A fitted model's guesses for possibly hypothetical materials:

amorphous La55Si45 oxide by ML-r2SCAN+rVV10 (remark: a learned potential made the glass) → density 4.88 g/cm³
amorphous Ge21As15Se64 by ML-r2SCAN+rVV10 (remark: a learned potential made the glass) → density 4.20 g/cm³
amorphous S31Ga7Se55Te7 by ML-r2SCAN+rVV10 (remark: a learned potential made the glass) → density 3.80 g/cm³
melt-quenched amorphous Si20.8P10.7O68.5 by ML-r2SCAN+rVV10 (remark: a learned potential made the glass) → density 2.34 g/cm³